ML-r²SCAN+rVV10 gives Mg6CuIn(1 1 2) (I4/mmm) a γ_surf of 0.80 J/m^2.
ML-DFT (r2SCAN) predicts that BaSrDy2Al2O8 (P21/c) has a hole effective mass of 5.9 m0.
ML-DFT (r2SCAN) gives Ni2PtAu(1 1 2) (P4/nmm) a γ_surf of 1.50 J/m^2.
ML-DFT (r2SCAN) predicts that Cr4Ga3Sn2 (R3m) has a free-carrier plasma frequency of 2.34 eV.